amorphous Ga$_{17}$Ge$_{12}$Si$_{33}$Te$_{38}$ | ML-r²SCAN with HSE06's shift (remark: a learned potential made the glass; this method failed a lab check) | predicted Tauc gap 0.78 eV